All results below come from a machine-learned surrogate that estimates what the named method would give; none is a calculation or measurement. Some random noise has been added.

If ML-estimated r2SCAN+rVV10 is used for the Sr(001)/TiC(001) (rock salt structure) stack with Ti at 1.17 monolayer coverage between the layers (remark: this method has passed no lab check, and failed one on pairs that react), the resulting relaxed film-substrate work of separation is 1.3 J/m2.
With ML-estimated r2SCAN, the segregation energy (negative when the best interface site is more stable than a site inside the semiconductor) for the amorphous Ta0.9Nb0.1O2.5/Si(001) interface with the F_i defect (remark: an idealized interface; a learned potential made the glass) is -2.30 eV.
Density functional theory with ML-estimated r2SCAN puts the dopant segregation energy (positive if the dopant prefers the semiconductor interior to every interface site) for N substituting for Ge at the boundary between Ge(001) and a film of amorphous Ho0.7Si0.3O1.41N0.16 (remark: an idealized interface; a learned potential made the glass) at -1.0 eV.
The ML-estimated r2SCAN number for the dopant segregation energy (best interface site relative to the semiconductor interior, negative if the interface is preferred) of an interface between Rh2Sn and Si(111) containing one Se atom in place of a host Si atom (remark: an idealized interface) is about -1.6 eV.
The ML-estimated HSE06 data give the complex binding energy (sum of the two neutral formation energies minus that of the neutral pair) for a pair of adjacent defects in Si comprising substitutional Mn and substitutional O on the Si site as 2.17 eV.
The pair stabilization energy (energy saved by combining two neutral defects into a neutral complex) obtained with ML-estimated HSE06 for one C atom in place of a host Hf atom and an empty O lattice site side by side in HfSiO4 (I41/amd) is 1.3 eV.
As for a film of AgMg(110) on Mg-ended MgB2(0001) (aluminium diboride structure) with N impurities at 4.5e14 cm⁻² at the interface (remark: this method has passed no lab check, and failed one on pairs that react), the separation energy per unit area (after relaxation, impurity kept on the side that minimizes the energy) with ML-estimated r2SCAN+rVV10 comes out at about 2.6 J/m2.
ML-estimated r2SCAN+rVV10 puts the work of separation for a layer of CuZn(110) on a substrate of C40-type TaSi2(11-21) with Mg at a dose of 6.9e14 cm^-2 sandwiched between them (remark: this method has passed no lab check, and failed one on pairs that react) at 2.18 J/m2.
The pair binding energy (energy of the isolated neutral defects minus that of the neutral pair) obtained with ML-estimated HSE06 for one Zr atom in place of a host Ge atom and the La_Si substitutional defect side by side in SiGe, ordered as zinc blende (the real alloy is random) is 2.9 eV.
The film-substrate work of separation (including relaxation, with the impurity remaining on the surface where it is more stable) for HfO2(-111) (baddeleyite structure) coated with Ta(110), with 9.2 atoms of Mg per square nanometre at the boundary (remark: this method failed a lab check: a work of adhesion's change between two substrates), according to ML-estimated r2SCAN+rVV10, is 1.6 J/m².
For the pair binding energy for Ga2O3 (C2/m) containing Bi occupying one Ga site and interstitial Ta as nearest neighbours (remark: all defects neutral), the ML-estimated HSE06 value is 0.94 eV.
Note that the ML-estimated HSE06 binding energy (cost of moving the two defects far apart, all species neutral) for a single Hf interstitial taken up by a vacancy left by a missing Zn atom in zinc-blende ZnSe is 5.10 eV.
ML-estimated r2SCAN | an interface between SrSi (relaxed from COD 1538529) and Ge(001) containing one Mn atom in an interstitial position (remark: an idealized interface) | interface segregation energy (lowest-energy interface site minus semiconductor bulk site) | -2.34 eV
For interstitial Zn located at the Si(111)/Ti3Pt5 boundary (remark: an idealized interface), the best-site segregation energy expected from ML-estimated r2SCAN is about -2.1 eV.
With ML-estimated HSE06, the neutral-pair binding energy (positive when the pair is more stable than its separate neutral parts) for Sc at an interstitial site immediately neighbouring Ag substituting for Si in Si is 2.4 eV.
The ML-estimated HSE06 binding energy for Cu occupying one Ga site as a nearest neighbour of an extra vanadium atom between lattice sites in zinc-blende GaP (remark: all defects neutral) is 3.03 eV.
The predicted neutral complex binding energy for the nearest-neighbour configuration of one Co atom in an interstitial position and Zr at an interstitial site in Y2O3 (Ia-3), using ML-estimated HSE06, is 2.3 eV.
